Estimates for ideal, clean interfaces

## interface between Ni (111) and LiTaO3 (10−10) (lithium niobate type)
ML-estimated r²SCAN+rVV10 results
remark: this method failed a lab check: a work of adhesion's change between two substrates
work of separation: 1.5 J/m2

## P6/mmm NbAu2(10-10) on Im-3m Mo(110)
ML-estimated r²SCAN+rVV10 results
work of separation: 4.9 J/m2

## NbAs (103)/Ni2Ge (100)
ML-estimated r²SCAN+rVV10 results
work of separation: 2.2 J/m2

## Pm-3m LaPb3(111) on P63/mmc La(0001)
ML-estimated r²SCAN+rVV10 results
work of separation: 1.7 J/m2

## TiO2 (112) [I4_1/amd]/Cu3VS4 (100)
ML-estimated r²SCAN+rVV10 results
work of separation: 0.6 J/m2

## Fddd InOF(100) on I-42d AgGaS2(110)
ML-estimated r²SCAN+rVV10 results
work of separation: 1.5 J/m2

## TiAl3 (112)/Nb2AlC (0001)
ML-estimated r²SCAN+rVV10 results
work of separation: 4.2 J/m2

## P63/mmc MoS2(0001) on Immm RbO(001)
ML-estimated r²SCAN+rVV10 results
work of separation: 0.3 J/m2

## Au (111)/Ru4Si3 (001)
ML-estimated r²SCAN+rVV10 results
work of separation: 2.9 J/m2

## Im-3m Na(110) on Fm-3m Co(110)
ML-estimated r²SCAN+rVV10 results
work of separation: 1.4 J/m2

## R-3m SrSn2As2(0001) on Fm-3m PbS(111)
ML-estimated r²SCAN+rVV10 results
remark: this method failed a lab check: work of separation
work of separation: 0.5 J/m2

## ZnO (11-20)/ZnSiAs2 (100)
ML-estimated r²SCAN+rVV10 results
work of separation: 0.6 J/m2